# ML-estimated elastic constant C11 of Mn0.6956Ti0.0444Fe0.18Mg0.08Al1.99O4: 267 GPa
# ML-estimated elastic constant C11 of Ba₂Ga₂Se₅: 58 GPa
# ML-estimated elastic constant C11 of Al₀.₄₅Sc₀.₅₅N (P6₃mc): 325 GPa
# ML-estimated elastic constant C11 of ZnTePt2Se4: 154 GPa